Estimates, from a fitted model

Each compound, then its ML-estimated Young's modulus [GPa]
LaRh = 57
GaH6SnN = 22.0
La0.7Eu0.3B6 = 267
NdAgGe = 122
Yb2In2O7 = 193
Ge10N = 109
Pd3Cl = 83
InC3Cl9 = 10.2
CeMo2O6 = 148
Fe2.95Ga0.72Si0.28 = 164
Pt5.15Rh0.85 = 188
Ag2S0.97Se0.03 = 28.5
Hf3BiH9C6 = 55
Nb4.6Ti3.4O0.02 (Im-3m) = 80
MgFe3WN5 = 185
Li4Sb9.45Ge2.55 (Im-3) = 44.7